Machine-learning estimates, not calculations

| formula | theory | remark | work of separation [J/m²] |
|---|---|---|---|
| TaRu(110)/WC(10-11) junction | ML-r2SCAN+rVV10 | - | 5.4 |
| V3Sn(110)/NbSe3(001) junction | ML-r2SCAN+rVV10 | - | 3.66 |
| Fm-3m Ir(111) on P-3m1 HfSe2(0001) | ML-r2SCAN+rVV10 | this method failed a lab check: work of separation | 1.08 |
| Ru7B3(0001)/Cu(100) junction | ML-r2SCAN+rVV10 | - | 3.83 |